Values estimated by a neural network for known or invented materials (not simulated directly)

ML-r2SCAN run on MnCoRhSn (space group F4̄3m) finished: mean interband ε2 from 800 to 2500 nm = 6.8